Machine-learning estimates, not calculations

[ML-estimated r2SCAN] 4H-SiC, migration of the S interstitial, q=+1: migration barrier = 1.91 eV
[ML-predicted r2SCAN] bixbyite Y2O3, migration of the Cu interstitial, q=-1: migration barrier = 1.22 eV
[ML-predicted r2SCAN] bulk 2H-WSe2, migration of the Zr interstitial, q=+4: migration barrier = 1.66 eV
[ML-predicted HSE06] Ga2O3 (C2/m), Ni migration by the interstitial mechanism, β-phase, charge 0: migration barrier = 0.37 eV
[ML-estimated HSE06] InP (F-43m), Re migration by the interstitial mechanism, zinc-blende, charge +2: migration barrier = 1.25 eV
[ML-HSE06] WS2 (P63/mmc), Sb migration by the interstitial mechanism, bulk 2H, charge -1: migration barrier = 0.96 eV
[surrogate r2SCAN] orthorhombic Si2N2O, migration of the vanadium interstitial, q=+3: migration barrier = 0.91 eV
[ML-predicted r2SCAN] Al (Fm-3m), F migration by the vacancy mechanism, fcc, on Al's site, paired with a vacancy of Al: migration barrier = 0.85 eV
[ML-r2SCAN] zinc-blende ZnS, migration of the F interstitial, q=-1: migration barrier = 1.2 eV
[estimated r2SCAN] tetragonal ZrO2, migration of the Co interstitial, q=+1: migration barrier = 2 eV
[ML-predicted r2SCAN] θ-Al2O3, migration of the Pd interstitial, q=+1: migration barrier = 0.36 eV
[estimated r2SCAN] fluorite-type CoSi2, vacancy-assisted diffusion of substitutional W on Si sites: migration barrier = 2.3 eV